Values estimated by a neural network for known or invented materials.

Ir2 Mg2 Mo1 Rh1 Ta2 (#62) by ML-r²SCAN => predicted band gap 0.00 eV
BiOI monolayer in contact with As(0001) by ML-r2SCAN+rVV10 => unrelaxed work of separation 0.23 J/m²
O5 P1 Sb1 (#59) by ML-r²SCAN => hole mass 3.20 m_e
Au3 In3 Tm1 Y1 (#221) by ML-PBEsol => bulk modulus 91 GPa
KYCdBr6 (P-31c) by ML-r2SCAN+rVV10 => electron effective mass 0.81 m_e
Al1 Br12 C4 N1 (#14) by ML-r2SCAN+rVV10 => shear modulus 5.1 GPa
Bi1 F10 Fe1 K4 (#218) by ML-r²SCAN => electron effective mass 39 m_e
alpha-BiTaO<sub>4</sub>, Ni<sub>i</sub> by an ML model of the study of a defect (r2SCAN, against HSE06's band edges) (remark: further charges may be stable) => defect's formation energy in mid-gap, under the growth that favours it 0.50 eV
a-Cu<sub>0.47</sub>Ti<sub>0.38</sub>N<sub>0.15</sub> by ML-r²SCAN (remark: a learned potential made the glass) => density 6.55 g/cm³
CdSe0.1875Te0.8125/Cd0.8125Mg0.1875Te on CdTe(001) by ML-HSE06 with spin–orbit coupling (remark: this method failed a lab check) => hole barrier from the first layer into the second 0.07 eV
Cu(100)/BaZnO<sub>2</sub>(10-10) interface by ML-r2SCAN+rVV10 with HSE06 band edges (remark: this method failed a lab check) => electron barrier 1.61 eV
Pt<sub>3</sub>Ge<sub>2</sub>(100)/TlErS<sub>2</sub>(0001) interface by ML-r2SCAN+rVV10 with HSE06 band edges (remark: this method failed a lab check; 4f levels left out) => electron barrier 1.41 eV
Bi1 C2 Na1 O6 (#26) by ML-r²SCAN => electron effective mass 1.32 m_e
Al8 S15 Se2 Sr5 (#141) by ML-HSE06 => electronic permittivity 4.29
Hf6PdC4 (Cmcm), (011) surface by ML-PBEsol => work function 3.68 eV
Y<sub>2</sub>MoO<sub>6</sub>(100) covered by SrMg(111) by ML-r2SCAN+rVV10 (remark: this method failed a lab check) => work of separation 1.89 J/m²
amorphous silicon scandium strontium oxynitride (Sc/(Si+Sc+Sr) = 0.15, Sr/(Si+Sc+Sr) = 0.04, N/(N+O) = 0.38) by ML-r²SCAN (remark: a learned potential made the glass) => formation energy -2.25 eV/atom
BL MgTl<sub>2</sub>Se<sub>4</sub> by ML-r2SCAN+rVV10 (remark: this method failed a lab check) => work of separation 0.275 J/m²
La(001) on top of wurtzite-type ZnO(11−20) by ML-r2SCAN+rVV10 with HSE06 band edges => electron barrier -0.28 eV
Mg<sub>0.125</sub>Cd<sub>0.0625</sub>Zn<sub>0.8125</sub>O/AlGaN (Al fraction 0.9375) on GaN(0001) by ML-HSE06 with spin–orbit coupling (remark: this method failed a lab check) => hole barrier from the first layer into the second 0.55 eV
GaSb/AlGaSb (Al fraction 0.375) on CdTe(001) by ML-HSE06 with spin–orbit coupling (remark: this method failed a lab check) => electron barrier from the first layer into the second 0.33 eV
YAlTe3 (Cmc21) by ML-r2SCAN+rVV10 => bulk modulus 23.8 GPa
Cu3 Hg3 O20 Ti8 (#44) by ML-r2SCAN+U => electron effective mass 5.7 m_e
Ga3 Ni1 Pd2 Sc3 (#189) by ML-r²SCAN => plasma frequency 3.86 eV